Surrogate-model predictions

Compound & Symmetry & System & Functional & Result \\
\hline
GeO2 & - & Fe_int with charge +1, α-quartz & ML-estimated HSE06 & energy barrier for diffusion (excluding formation) 0.19 eV \\
Al2O3 & R-3c & As_int in charge state +1, corundum & ML-estimated r2SCAN & diffusion barrier 2.16 eV \\
GaSb & - & diffusing Ti interstitials [+1], zinc-blende & ML-predicted r2SCAN & migration barrier 1.33 eV \\
Y2O3 & Ia-3 & S migration by the vacancy mechanism, bixbyite, on O's site, paired with a vacancy of O, charge +2 & surrogate r2SCAN & migration energy 1.9 eV \\
SiC & F-43m & Cu_i^0, 3C & ML-estimated HSE06 & migration barrier 1.49 eV \\
SnO & P4/nmm & Br atom at an interstitial site [-1], tetragonal & ML-estimated HSE06 & long-range migration barrier 0.29 eV \\
ordered zinc-blende Si0.5Ge0.5 & - & interstitial vanadium diffusion, q = 0 & estimated DFT-r2SCAN & migration barrier 1.32 eV \\
Y3Al5O12 & Ia-3d & Ga on interstitial sites in the +1 charge state, garnet & ML-estimated HSE06 & hopping barrier for long-range diffusion 0.7 eV \\
HfO2 & P21/c & W migration by the interstitial mechanism, monoclinic, charge 0 & ML-HSE06 & rate-limiting migration barrier 2.89 eV \\
AlAs & F-43m & migration of interstitial sulfur, zinc-blende, charge +2 & ML-estimated r2SCAN & diffusion barrier 1.25 eV \\
Ga2O3 & - & interstitial B [-1], β-phase & ML-estimated HSE06 & diffusion barrier 1.6 eV \\
hafnon, HfSiO4 & - & +5 state of Sb interstitial & estimated r2SCAN & migration enthalpy 2.17 eV \\